SrNiPdSn2 [#13]
functional: ML-r2SCAN+rVV10
electronic density of states at the Fermi level N(E_F): 0.504 per eV per atom

Ga2Pd [#136]
functional: ML-PBEsol
electronic density of states at the Fermi level N(E_F): 0.342 per eV per atom

Cs2Ta [#191]
functional: ML-r2SCAN
electronic density of states at the Fermi level N(E_F): 0.90 per eV per atom

Sc4TbN3 [#194]
functional: ML-r2SCAN
electronic density of states at the Fermi level N(E_F): 0.349 per eV per atom